Surrogate-model predictions for real and hypothetical materials (not calculations)

ML-r2SCAN run on CoCr₉Cs₃Se₁₃Tl₂ (space group No. 2), evaluated at temperature T = 300 K finished: lattice thermal diffusivity = 0.316 mm²/s
ML-r2SCAN run on ScVLu2Ir2Al2 (space group P-4m2) finished: hydrostatic bulk modulus = 131 GPa
ML-r²SCAN+rVV10 run on Ag₃CoNiPSb₁₂ (space group No. 129) finished: least unscreened plasma energy over polarisations = 2.98 eV
ML-r²SCAN with HSE06 band edges run on ZnO(101̄0) with a ZrPt₃ overlayer (remark: this method failed a lab check) finished: hole barrier = 2.57 eV